Surrogate-model predictions

With ML-predicted HSE06, we obtain for Ti on Si's site next to Ti on Si's site in 4H-SiC (P63mc) a binding energy of the complex (> 0 is attractive) for neutral pair from neutral constituents of 0.11 eV.